| formula | space group | case | theory | result |
|---|---|---|---|---|
| Zr₂Rh₃Ge₅ | Ibam, no. 72 | - | ML-r2SCAN | ε_2 at 0.5 eV excluding the intraband (Drude) term 55 |
| Tl2In2CoF14 | R3 | - | ML-r2SCAN | m_h* (DOS) 17.1 mₑ |
| B₄N₂S₃ | C2/m, no. 12 | temp. 300 K | ML-r2SCAN | lattice thermal diffusivity 27.7 mm²/s |
| Mg₈NiW₂ | Immm, no. 71 | - | ML-r2SCAN | reflectance at a wavelength of 650 nm 59.5 % |
| CsRhS₂ | P3̄m1, no. 164 | - | ML-r2SCAN shifted to the HSE06 gap | photon energy hν at the 1 per micron onset of direct absorption 2.38 eV |
| LaScSe₃ | R3c, no. 161 | - | ML-r2SCAN+rVV10 shifted to the HSE06 gap | refractive index along the c axis at 589 nm 3.13 |
| RaZn₂NiB₂O₆F₂ | P3̄, no. 147 | - | ML-r2SCAN | 12 component of the elastic stiffness tensor in Voigt notation 94 GPa |
| Y3ZrAs2O10 | P1 | - | ML-r2SCAN | 13 component of the elastic stiffness tensor in Voigt notation 65 GPa |
| B₁₈H₁₅CrMoO₃ | P1̄, no. 2 | - | ML-r2SCAN+rVV10 | energy separation between the two highest valence bands 0.088 eV |
| Os₂GeSe₂O₄ | R3m, no. 160 | - | ML-r2SCAN+rVV10 | logarithmic derivative of the magnetic moment with respect to volume 1.28 |
| YSrZnIn | F4̄3m, no. 216 | - | ML-r2SCAN | ε_2 at 1 eV excluding the intraband (Drude) term 25.9 |
| Cu₄AuGa | Pmmn, no. 59 | - | ML-r2SCAN | unscreened free-electron (Drude) plasma energy 7.71 eV |